compound & symmetry & functional & volumetric mass density [g/cm^3] \\
\hline
MgSi2Ga & I4/mmm, #139 & ML-r2SCAN & 3.4 \\
Ga3Cu2Ge3P10 & C2/m & ML-r2SCAN & 4.1 \\
KRb6InH8S5 & C2/c, #15 & ML-r2SCAN+rVV10 & 2.8 \\
Zr6U2Fe6Ge6Mo2C7 & P-4m2, #115 & ML-r2SCAN & 8.3 \\